Surrogate-model predictions

* dirhodium phosphide (111) [Fm-3m]/silver copper sulfide (001) [Cmcm] junction: ML-predicted r2SCAN+rVV10 (remark: this method failed a lab check: work of separation) work of separation 2.1 J/m^2